Surrogate-model predictions

estimated HSE06 run on monoclinic HfO2 (space group P21/c), interstitial F next to interstitial N finished: binding energy of the complex for Fermi level in the middle of the gap (> 0 is attractive) = 0.41 eV
ML-predicted HSE06 run on monoclinic ZrO2 (space group P21/c), F on O's site next to Na on Zr's site finished: binding energy of the complex for (F_O–Na_Zr)²⁻ from F_O⁺ + Na_Zr³⁻ (> 0 is attractive) = 1.23 eV
ML-predicted r2SCAN run on red copper oxide (Cu₂O) (space group Pn3̄m), Gaᵢ migration, cuprite, +3 charge state finished: migration barrier = 0.58 eV
surrogate HSE06 run on germanium (Ge), nearest-neighbor V_Ge–Be_Ge pair (remark: shallow levels aren't counted) finished: (3−/2−) CTL above the VBM = 0.63 eV